Estimated by a model fitted to DFT

[surrogate r2SCAN+rVV10] Hf5Si3 (0001)/MgPd (111) interface: work of interfacial separation = 4.13 J m⁻²
[surrogate r2SCAN+rVV10] MnPd (001)/tetragonal YSi2 (001) interface: work of interfacial separation = 4.24 J m⁻²
[surrogate r2SCAN+rVV10] NdPt2 (111)/Bi2Se3 (0001) interface (remark: this method failed a lab check: work of separation): work of interfacial separation = 1.88 J m⁻²
[surrogate r2SCAN+rVV10] NiTe2 (0001)/NbB (010) interface: work of interfacial separation = 2.8 J m⁻²
[surrogate r2SCAN+rVV10] Ni3Si (110)/Nb2Se (001) interface: work of interfacial separation = 2.65 J m⁻²
[surrogate r2SCAN+rVV10] Nb2B3 (010)/CsH (100) interface (remark: this method failed a lab check: work of separation): work of interfacial separation = 1.02 J m⁻²
[surrogate r2SCAN+rVV10] Ta3B2 (110)/Pd16S7 (110) interface: work of interfacial separation = 4.27 J m⁻²
[surrogate r2SCAN+rVV10] Th (111)/hexagonal CdS (10-10) interface (remark: this method failed a lab check: work of separation): work of interfacial separation = 1.5 J m⁻²
[surrogate r2SCAN+rVV10] I41/amd Mo2N(001) on Pmmn Cu3Al(001): work of interfacial separation = 2.68 J m⁻²
[surrogate r2SCAN+rVV10] P4/mmm PdHg(110) on P6/mmm YCo5(10-10): work of interfacial separation = 2.79 J m⁻²
[surrogate r2SCAN+rVV10] rutile-type RuO2 (110)–AgMg (110) interface (remark: this method has passed no lab check, and failed one on pairs that react): work of separation (WoS) = 2.69 J m⁻²
[surrogate r2SCAN+rVV10] SrSi6N8 (100)/ZnSb2O6 (100) interface: work of interfacial separation = 3.86 J m⁻²
[surrogate r2SCAN+rVV10] KYS2 (0001)/BaTe2 (112) interface: work of interfacial separation = 0.31 J m⁻²
[surrogate r2SCAN+rVV10] tetragonal HfO2 (101)/CsAgO (110) interface: work of interfacial separation = 0.53 J m⁻²
[surrogate r2SCAN+rVV10] Pd3Te2 (010)/Rb2Se (110) interface (remark: this method failed a lab check: work of separation): work of interfacial separation = 0.78 J m⁻²
[surrogate r2SCAN+rVV10] Ba2ZnSb2 (010)/AgYTe2 (001) interface: work of interfacial separation = 0.66 J m⁻²
[surrogate r2SCAN+rVV10] Rb2TeCl6 (110)/GaSb (110) interface: work of interfacial separation = 0.6 J m⁻²
[surrogate r2SCAN+rVV10] TaMoN (001)/NbRu (111) interface: work of interfacial separation = 2.79 J m⁻²
[surrogate r2SCAN+rVV10] hexagonal ZnS (10-10) [4H polytype]/Cu2MgSiS4 (010) interface: work of interfacial separation = 0.58 J m⁻²
[surrogate r2SCAN+rVV10] BiInO3 (110)/BaWO4 (001) interface: work of interfacial separation = 0.52 J m⁻²
[surrogate r2SCAN+rVV10] SrSn (010)/Co2MnAl (111) interface: work of interfacial separation = 1.94 J m⁻²
[surrogate r2SCAN+rVV10] hexagonal CdS (11-20)/Zr3GeO8 (001) interface: work of interfacial separation = 0.73 J m⁻²
[surrogate r2SCAN+rVV10] Pm-3m HfIr3(111) on P-6m2 WC(10-10): work of interfacial separation = 5.11 J m⁻²
[surrogate r2SCAN+rVV10] Pd4Se (100)/SrSnO3 (001) interface (remark: this method failed a lab check: work of separation): work of interfacial separation = 1.52 J m⁻²